Neural-network predictions for materials that may not exist

[ML-r2SCAN+rVV10 with HSE06 band edges] P21/m MoTe2(001) on Pnma GeS(100) (remark: this method failed a lab check): electron barrier = 1.3 eV
[ML-r2SCAN0] rhombohedral Na2LiRhCl6 in R3: estimated band gap = 4.8 eV
[ML-DFT-r2SCAN] Ti3ReTc2 in P4/mmm, (001) surface: adsorption energy of H by r2SCAN = -1.1 eV
[ML-r2SCAN+rVV10] rhombohedral In2Te2S in R3m: hole mass = 0.7 m_e